Output of a DFT surrogate for possibly hypothetical materials (not first-principles results)

Cd$_3$As$_2$S$_8$ in #14, interstitial sulfur, defect formation energy minimized over growth conditions by ML-r2SCAN with HSE06 band edges (remark: further charges may be stable) -> midgap formation energy 0.88 eV
Tb$_2$Si$_2$O$_5$Se$_2$ in #139, terbium vacancy, defect formation energy minimized over growth conditions by ML-r2SCAN with HSE06 band edges (remark: further charges may be stable) -> midgap formation energy 1.09 eV
calcium difluoride in #225, dysprosium-for-calcium substitution, defect formation energy minimized over growth conditions by ML-r2SCAN with HSE06 band edges (remark: further charges may be stable) -> midgap formation energy -2.44 eV
yttrium orthophosphate in #141, magnesium-for-yttrium substitution, defect formation energy minimized over growth conditions by ML-r2SCAN with HSE06 band edges (remark: further charges may be stable) -> midgap formation energy -0.41 eV
polar orthorhombic zirconium oxide, nitrogen-for-oxygen substitution by an ML model of the study of a defect (r2SCAN, against HSE06's band edges) (remark: further charges may be stable) -> mid-gap defect formation energy in the most favourable chemical-potential limit 1.59 eV
AlAgGeS$_4$ in #82, silver antisite on the aluminum site, defect formation energy minimized over growth conditions by ML-r2SCAN with HSE06 band edges (remark: further charges may be stable) -> midgap formation energy 0.95 eV
BeCd$_3$O$_4$ in #121, lanthanum-for-beryllium substitution, defect formation energy minimized over growth conditions by ML-r2SCAN with HSE06 band edges (remark: further charges may be stable) -> midgap formation energy 0.26 eV
TiGe$_2$O$_6$ in #15, aluminum-for-titanium substitution, defect formation energy minimized over growth conditions by ML-r2SCAN with HSE06 band edges (remark: further charges may be stable) -> midgap formation energy 0.69 eV